Machine-learning estimates, not calculations

ML-r²SCAN+rVV10 predicts that the Nb₃Si₂(100) (P4/mbm)/InNbO₄(11-1) (P2/c) interface (remark: this method failed a lab check: work of separation) has a work of separation W_sep of 2.55 J/m^2.
ML-r²SCAN+rVV10 predicts that the Ir(111) (Fm-3m)/Ir₃Si₄(100) (Pnma) interface has a work of separation W_sep of 4.09 J/m^2.
ML-r²SCAN+rVV10 predicts that the Ag(111) (Fm-3m)/Co(10-11) (P6₃/mmc) interface has a work of separation W_sep of 2.59 J/m^2.
ML-r²SCAN+rVV10 predicts that the V₅Si₃(100) (I4/mcm)/MgBr₂(0001) (P-3m1) interface (remark: this method failed a lab check: work of separation) has a work of separation W_sep of 0.49 J/m^2.
ML-r²SCAN+rVV10 predicts that the BaNbO₃(110) (Pm-3m)/RuO₂(110) (P4₂/mnm) interface has a work of separation W_sep of 2.35 J/m^2.
ML-r²SCAN+rVV10 gives the ScNi₂(100) (Fd-3m)/MnF₂(100) (P4₂/mnm) interface (remark: this method failed a lab check: work of separation) a work of separation W_sep of 2.58 J/m^2.
ML-r²SCAN+rVV10 gives the LaRu₂(100) (Fd-3m)/BaSnF₆(10-10) (R-3) interface (remark: this method failed a lab check: work of separation) a work of separation W_sep of 0.9 J/m^2.
ML-r²SCAN+rVV10 predicts that the PdCoO₂(01-15) (R-3m)/InSe(0001) (R3m) interface (remark: this method failed a lab check: work of separation) has a work of separation W_sep of 1.11 J/m^2.
ML-r²SCAN+rVV10 gives P6/mmm ZrB2(10-11) on P6/mmm HfB2(0001) a work of separation W_sep of 4.66 J/m^2.
ML-r²SCAN+rVV10 predicts that Ni(001) on Ta2C(0001) (anti-CdI2 structure) (remark: this method has passed no lab check, and failed one on pairs that react) has a work of separation W_sep of 5.67 J/m^2.
ML-r²SCAN+rVV10 predicts that the ScB₂(10-11) (P6/mmm)/KErTe₂(10-14) (R-3m) interface (remark: this method failed a lab check: work of separation) has a work of separation W_sep of 1.08 J/m^2.
ML-r²SCAN+rVV10 predicts that the TiAl₃(112) (I4/mmm)/PtSn(10-10) (P6₃/mmc) interface has a work of separation W_sep of 2.02 J/m^2.